{"compound": "amorphous H0.43Al0.38N0.19 (2.826 g/cc)", "method": "ML-r2SCAN+rVV10", "remark": "a learned potential made the glass", "Young's modulus (Y) [GPa]": 292}
{"compound": "antimony(01-12) contact to 1L-SnSe2", "method": "ML-r2SCAN+rVV10 with HSE06 band edges", "remark": "this method failed a lab check", "electron injection barrier [eV]": 0.13}